Properties predicted by machine learning for known or invented materials (not calculations):

Calculations on TiN(001) on WSi2(101) (molybdenum disilicide structure) with ML-r²SCAN+rVV10 (remark: this method failed a lab check) yield an interface separation energy of 1.81 J/m^2.
Calculations on Mn3ZrS5 [Cmcm] with ML-r²SCAN+rVV10 yield a hole effective mass of 1.02 m_e.